Estimates, from a fitted model

# ML-estimated static dielectric constant; ML-estimated highest phonon frequency [THz]; ML-estimated total thermal conductivity [W m⁻¹ K⁻¹]
yttrium chromium oxide (Y$_2$CrO$_6$) = 13 26.9 3.81
Ca0.1Sr0.9MnO3 = 53 19.7 2.84
iron bismuth oxide (Fe$_{2.25}$Bi$_{0.75}$O$_4$) = 21 22.4 3.36
As$_{0.96}$Sb$_{0.04}$ = 32 7.67 4.46
potassium lanthanum bismuth oxide (K$_3$LaBi$_2$O$_6$) = 18 17.0 1.08
strontium magnesium phosphide (SrMg$_2$P$_2$) = 13 9.52 6.9
Ba$_3$O$_{16}$S$_4$V$_2$ = 9 36.1 1.80
RbCoI3 = 7.0 6.06 0.67
Ba$_3$Mg$_5$O$_{11}$Sc$_2$ = 15 19.7 2.61
P0.92Ni0.08 = 15 15.7 6.0
Sr$_2$DyNbCe$_{0.0176}$Y$_{0.0004}$O$_{6.04}$ = 29 23.6 2.30
europium cobalt oxide (EuCoO$_3$) = 20 18.9 5.9
Ba$_2$MgO$_6$PbPd = 14 18.6 1.77
monoclinic zirconium vanadium oxide (Zr$_{0.95}$V$_{0.05}$O$_2$) (P2$_1$/c, monoclinic) = 22 22.7 5.9
Ba$_2$Nd$_{0.0306}$Gd$_{0.0054}$NbInO$_{6.05}$ = 31 23.8 3.45
lutetium tantalum telluride (LuTaTe$_4$) = 20 5.99 1.19
Sr2GdNbO6 = 32 22.9 2.25
Ga3Ag9P8O29 = 9 35.7 1.00
As$_2$Nd$_2$Se$_6$Te$_3$Tl$_6$ = 41 6.48 0.360
Ba3Ta4S15Pb2 = 40 12.7 0.63
Ge$_{14}$N$_6$O$_{21}$Pb$_2$ = 11 29.1 3.53
neodymium hafnium niobium oxide (NdHfNbO$_6$) = 28 25.2 2.15
titanium tin lead oxide (Ti$_{0.85}$Sn$_{0.15}$PbO$_3$) = 160 23.6 1.70
BaSi$_{0.7}$Sn$_{0.3}$Ge$_3$O$_9$ = 8 30.4 2.35